Surrogate-model predictions

silicon, complex of a missing Si atom and a Cr atom at an interstitial site
functional: surrogate HSE06
remark: shallow levels aren't counted
location of ε(+1/0) above the valence band edge: 0.27 eV

quartz (SiO2) in P3221, C in place of one O atom next to a Si vacancy
functional: ML-HSE06
binding energy (positive if they attract) (C_O(+1) + v_Si(0) → C_O–v_Si(+1)): 8.92 eV

2H-WSe2, substitutional Sc on the W site adjacent to O substituting for Se
functional: ML-predicted HSE06
pair binding energy at total charge -1: 0.69 eV

cubic ZnTe, Si on Zn's site next to interstitial K
functional: ML-predicted HSE06
neutral-state association energy: 0.71 eV

InGaZnO4 in P2/m, Y on In's site next to a vacancy of Zn, an ordered alloy
functional: ML-HSE06
E_B (neutral): 0.11 eV

zircon-type HfSiO4, interstitial vanadium diffusion, q = +3
functional: ML-predicted r2SCAN
migration barrier: 0.84 eV

CaF2 in Fm-3m, Hf on Ca's site next to O on F's site
functional: ML-predicted HSE06
remark: shallow levels aren't counted
transition level below conduction band (+3/+2): 8.29 eV

wurtzite AlN in P63mc, 1NN complex of P at a site normally held by N with Li substituting for Al
functional: ML-predicted HSE06
binding energy for all-neutral constituents: 2.47 eV

4H-SiC, complex of boron replacing a silicon atom and an extra, interstitial beryllium atom
functional: ML-HSE06
neutral binding energy: 3.38 eV

baddeleyite-type HfO2, Al_Hf-Lu_Hf complex
functional: ML-predicted HSE06
remark: shallow levels aren't counted
0/-2 level, VBM-referenced: 1.43 eV

α-Al2O3, nearest-neighbor pair of a Cl interstitial and Cd replacing an Al atom
functional: surrogate HSE06
association energy for Cd_Al(-1) + Cl_i(0) → Cd_Al–Cl_i(-1): 0.42 eV

ZnO in P63mc, Ru migration by the interstitial mechanism, wurtzite, charge 0
functional: ML-estimated r2SCAN
migration energy: 1.18 eV

cubic diamond (C), nearest-neighbour pair of one Al atom in place of a host C atom and the N interstitial
functional: surrogate HSE06
fixed-charge binding energy (q = 0): 2.55 eV

beta-Ga2O3 in C2/m, Ta on Ga's site next to a vacancy of Ga
functional: ML-HSE06
remark: shallow levels aren't counted
ε(+1/0) referenced to the valence band edge: 1.34 eV

germanium, Ti at a Ge site next to a Cl_i interstitial
functional: ML-predicted HSE06
remark: shallow levels aren't counted
transition level for +1/0 relative to the VBM: 0.73 eV

WS2, Cr_int^+1, bulk 2H
functional: ML-estimated r2SCAN
migration barrier: 0.81 eV

monoclinic ZrO2, Sn in place of one Zr atom beside Cd in place of one Zr atom
functional: surrogate HSE06
remark: shallow levels aren't counted
-2/-4 thermodynamic level (from VBM): 4.49 eV

cubic In2O3, Re_In-Y_In complex
functional: ML-HSE06
binding energy (attraction positive) for Re_In(+1) + Y_In(0) → Re_In–Y_In(+1): 0.12 eV

rhombohedral LaAlO3, first-neighbour pair formed by a single Y atom replacing La and the Mn_i defect
functional: ML-HSE06
association energy for Y_La(0) + Mn_i(+1) → Y_La–Mn_i(+1): 0.31 eV

zinc-blende InP in F-43m, complex of a Ga atom occupying a P site and substitutional Ti on the In sublattice
functional: ML-predicted HSE06
stabilization energy of the pair in Ga_P(0) + Ti_In(+1) → Ga_P–Ti_In(+1): 0.51 eV

GaN in P63mc, Fe migration by the vacancy mechanism, wurtzite, on Ga's site, paired with a vacancy of Ga, charge -4
functional: ML-predicted HSE06
migration energy: 2.08 eV

zinc-blende GaSb, Si(Ga) diffusing via V(Ga) in the -2 charge state
functional: estimated HSE06
long-range migration barrier: 1.95 eV

h-BN in P63/mmc, vacancy of N next to interstitial Na
functional: ML-HSE06
remark: shallow levels aren't counted
ε(+1/0) measured down from the conduction band edge: 3.07 eV

β-Si3N4, 1NN complex of the Ge_Si substitutional defect with the Zn_Si substitutional defect
functional: ML-predicted HSE06
remark: shallow levels aren't counted
(-1/-2) level measured from the valence band maximum: 1.54 eV